Surrogate-model predictions

Calculations on P on C's site next to interstitial Li in 4H-SiC in P63mc with ML-estimated HSE06 (remark: shallow levels aren't counted) yield a (+2/0) charge transition level above the VBM of 2.51 eV. Calculations on B on Al's site next to interstitial O in wurtzite AlN in P63mc with surrogate HSE06 (remark: shallow levels aren't counted) yield a (+2/+1) charge transition level above the VBM of 0.3 eV. With estimated HSE06, we obtain for Al on Hf's site next to interstitial Cu in HfO2 in Pca21 (remark: shallow levels aren't counted) a (+2/+1) charge transition level above the VBM of 0.8 eV. With ML-HSE06, we obtain for a K–O defect pair (KAl–OAl) in α-aluminum(III) oxide (remark: shallow levels aren't counted) a (+1/0) charge transition level above the VBM of 1.62 eV. With estimated HSE06, we obtain for Fe on Ga's site next to Nb on Ga's site in wurtzite GaN in P63mc (remark: shallow levels aren't counted) a (+2/+1) charge transition level above the VBM of 1.6 eV. Calculations on an As–Fe defect pair (AsGa–FeGa) in zinc-blende gallium monoarsenide with ML-predicted HSE06 (remark: shallow levels aren't counted) yield a (+1/0) charge transition level above the VBM of 0.68 eV. With ML-predicted HSE06, we obtain for Br on O's site next to Cd on Zr's site in HfZrO4 in Pc (an ordered alloy) (remark: shallow levels aren't counted) a (+1/−1) charge transition level above the VBM of 1.32 eV. With surrogate HSE06, we obtain for F on O's site next to Ga on O's site in hexagonal La2O3 in P-3m1 (remark: shallow levels aren't counted) a (−1/−2) charge transition level above the VBM of 4.47 eV. Calculations on a P–O defect pair (P_C–O_i) in diamond (carbon) with ML-estimated HSE06 (remark: shallow levels aren't counted) yield a (+1/−1) charge transition level above the VBM of 2.57 eV.